Compound	Space group	Functional	Result
La2O2Se (lanthanum oxyselenide)	Fmmm, #69	ML-r²SCAN	mean linear thermal expansion at 300 K 9.6 ppm/K
Al2 Cd3 Li2 Te8 Zn1	Cc, #9	ML-r2SCAN, quasi-harmonic to first order	mean linear thermal expansion at 300 K by r2SCAN 8.2 10⁻⁶/K
Ba5Nb4O15	P-3m1	ML-r²SCAN	mean linear thermal expansion at 300 K 12.9 ppm/K
Rb1 Se2 Y1	P63/mmc, #194	ML-r2SCAN+rVV10	mean linear thermal expansion at 300 K 14.4 ppm/K
As15 In16 Si1	I-43m, #217	ML-r2SCAN, quasi-harmonic to first order	mean linear thermal expansion at 300 K by r2SCAN 5.8 10⁻⁶/K
Bi4 O3 Sr10	I4/mmm, #139	ML-r2SCAN+rVV10, quasi-harmonic to first order	mean linear thermal expansion at 300 K by r2SCAN 17.9 10⁻⁶/K
Sr5CuIr4O18	P1	ML-r2SCAN, quasi-harmonic to first order	mean linear thermal expansion at 300 K by r2SCAN 10.4 10⁻⁶/K
ordered Sn0.8Ge1.2Mo	P-3m1, #164	ML-r²SCAN	mean linear thermal expansion at 300 K 10.5 ppm/K
Al18 Mg3 Ti2	Fd-3m, #227	ML-r²SCAN	mean linear thermal expansion at 300 K 14.7 ppm/K
TlCaO3	Imma	ML-r2SCAN, quasi-harmonic to first order	mean linear thermal expansion at 300 K by r2SCAN 11.4 10⁻⁶/K
Cs2 Ga10 Na2 O17	C2/c, #15	ML-r2SCAN+rVV10, quasi-harmonic to first order	mean linear thermal expansion at 300 K by r2SCAN 7.0 10⁻⁶/K
B4 Hf1 O11 Sn1 Zn1	P-1, #2	ML-r2SCAN, quasi-harmonic to first order	mean linear thermal expansion at 300 K by r2SCAN 4.4 10⁻⁶/K
Ir6 Li3 Ru1	I-43m, #217	ML-r2SCAN, quasi-harmonic to first order	mean linear thermal expansion at 300 K by r2SCAN 8.5 10⁻⁶/K
Sr2PtTiO6	I4/m	ML-r²SCAN	mean linear thermal expansion at 300 K 7.8 ppm/K
Ca1 Ga2 Hf1 O10 Si2	P2/m, #10	ML-r2SCAN, quasi-harmonic to first order	mean linear thermal expansion at 300 K by r2SCAN 4.5 10⁻⁶/K
Bi1 Cs8 In7 Te16	I4/mcm, #140	ML-r²SCAN	mean linear thermal expansion at 300 K 24.8 ppm/K
YNbO4 (yttrium niobate)	C2/c, #15	ML-r²SCAN	mean linear thermal expansion at 300 K 10.1 ppm/K
N4 Si1 Zr2	P-4m2, #115	ML-r2SCAN, quasi-harmonic to first order	mean linear thermal expansion at 300 K by r2SCAN 6.6 10⁻⁶/K
Th2ZrNbTe2	Immm	ML-r2SCAN, quasi-harmonic to first order	mean linear thermal expansion at 300 K by r2SCAN 8.5 10⁻⁶/K
Ge1 Sb1 Se1	C2/m, #12	ML-r²SCAN	mean linear thermal expansion at 300 K 12.3 ppm/K
Sr2V2O7 (strontium pyrovanadate)	P-1, #2	ML-r²SCAN	mean linear thermal expansion at 300 K 12.0 ppm/K
CuS2	P-3m1	ML-r2SCAN+rVV10	mean linear thermal expansion at 300 K 15.7 ppm/K
Ce3 Pt12 Si2 Ta19	C2, #5	ML-r2SCAN, quasi-harmonic to first order	mean linear thermal expansion at 300 K by r2SCAN 6.5 10⁻⁶/K
spinel zinc cobaltite	-	ML-r2SCAN, quasi-harmonic to first order	mean linear thermal expansion at 300 K by r2SCAN 5.1 10⁻⁶/K
Ca1 Nb1 Si1	Pnma, #62	ML-r²SCAN	mean linear thermal expansion at 300 K 9.3 ppm/K
As1 Ga1 In1 P1	Cm, #8	ML-r2SCAN+rVV10	mean linear thermal expansion at 300 K 5.6 ppm/K
Ba2 Mg3 O5	Pmmm, #47	ML-r2SCAN, quasi-harmonic to first order	mean linear thermal expansion at 300 K by r2SCAN 12.7 10⁻⁶/K
Ag1 Al6 Ge2 Sn3	Cmmm, #65	ML-r²SCAN	mean linear thermal expansion at 300 K 13.2 ppm/K
Ca4SiS2	Cmcm	ML-r2SCAN+rVV10, quasi-harmonic to first order	mean linear thermal expansion at 300 K by r2SCAN 14.2 10⁻⁶/K
Li2BaGeS4	R-3	ML-r²SCAN	mean linear thermal expansion at 300 K 19.4 ppm/K
B1 Bi1 Mn1 Y2	Cmmm, #65	ML-r2SCAN, quasi-harmonic to first order	mean linear thermal expansion at 300 K by r2SCAN 11.5 10⁻⁶/K
ScPdGe	P63mc	ML-r2SCAN, quasi-harmonic to first order	mean linear thermal expansion at 300 K by r2SCAN 12.3 10⁻⁶/K